# Estimates from a network trained on simulations for known or invented materials

When Sc2GeSe5 (Imm2) is calculated with ML-r2SCAN+rVV10, the electron effective mass is 0.5 m_e.

We ran an ML model of the study of a defect (r2SCAN+rVV10, against HSE06's band edges) on Bi on Se's site in As2Te2Se (R-3m) (remark: further charges may be stable) and found that its defect's formation energy in mid-gap, under the growth that favours it is 1.0 eV.

We ran ML-r2SCAN with HSE06's shift on glassy Ca17.6Ta10.5Zr9.4O62.5 (remark: a learned potential made the glass; this method failed a lab check) and found that its estimated Tauc gap is 5.2 eV.

We ran ML-r²SCAN on Ba7In(VO3)6 (Pm) and found that its bulk modulus is 114 GPa.

When a (51-2)-oriented Sr3MgMn8O12 surface (Cm) is calculated with ML-r2SCAN+U, the ionization potential is 3.6 eV.

When Sr5InFe6Os2O19 (Pcca) is calculated with ML-r2SCAN+U, the hole mass is 4 m_e.

We ran ML-r²SCAN on a-NiNbLa (atomic ratio Ni:Nb:La = 63:29:8) (remark: a learned potential made the glass) and found that its density is 8.6 g/cm³.

When KNaMnO2 (C2/c) is calculated with ML-HSE06, the formation energy is -1.6 eV/atom.

When the (100) surface of Mg2Ni4SnGe (P2/m) is calculated with ML-RPBE, the adsorption energy of H by RPBE is -0.4 eV.

We ran ML-r2SCAN+rVV10 with HSE06 band edges on a film of InSb (110) (F-43m) on NaYS2 (0001) (R-3m) and found that its valence offset (film less substrate) is 0.2 eV.

We ran ML-r2SCAN+rVV10 on C8H4Cu2IN5 (C2/c) and found that its hole mass is 6 m_e.

We ran ML-HSE06 on Cr11Nb4O24 (R3) and found that its estimated band gap is 1.2 eV.

When RhBi6 (R-3m) is calculated with ML-r2SCAN+rVV10, the plasma frequency is 3.7 eV.

When PbZrO3 (001) (Pbam) with a NiSb (10-11) (P6_3/mmc) overlayer is calculated with ML-r2SCAN+rVV10 (remark: this method failed a lab check), the work of separation is 1.5 J/m².

When Mg2Al9FeCoRh (Immm) is calculated with ML-HSE06, the estimated band gap is 0.0 eV.

We ran ML-r2SCAN+rVV10 on Rh3Si (101) (I4/mcm) with a ScPd3 (100) (Pm-3m) overlayer (remark: this method failed a lab check) and found that its work of separation is 4.0 J/m².